Estimates from a network trained on simulations for real and hypothetical materials:

* P4mm PbTiO3(100) on P21/c TaON(111): ML-r2SCAN+rVV10 (remark: this method failed a lab check) work of separation per unit area 1.8 J/m2
* CsRbTi4Ta4N10 [Pmm2]: ML-r2SCAN+rVV10 shear elastic modulus 101 GPa
* Be2Zn9Hg2Te11S2 [P21/c], temperature: 300 K: ML-r2SCAN+rVV10 lattice thermal conductivity without isotope scattering 1.7 W/m-K
* film of Zr(0001) on Sc2O3(110): ML-r2SCAN+rVV10 with HSE06 band edges φBn 1.2 eV
* BaTe3S6 [Cmc21], at 300 K: ML-r2SCAN+rVV10 lattice thermal conductivity without isotope scattering 0.7 W/m-K
* YBO3 [C2/c], neutral O vacancy (VO), oxygen-rich environment: ML-r2SCAN+U formation energy E_f 6.6 eV
* Sr2TaN3 (strontium tantalum nitride) [C2/c], S replacing N (SN): ML-r2SCAN with HSE06 band edges (remark: further charges may be stable) trap level Et − Ev (0/+1) 2.5 eV
* β-Ga1.5In0.5O3/β-AlGa0.5In0.5O3 heterojunction, pseudomorphic on β-In0.25Ga1.75O3(−201): an ML model of a dielectric-dependent hybrid + SOC (remark: this method failed a lab check) valence band offset Ev(β-In0.5Ga1.5O3) − Ev(β-AlIn0.5Ga0.5O3) 0.1 eV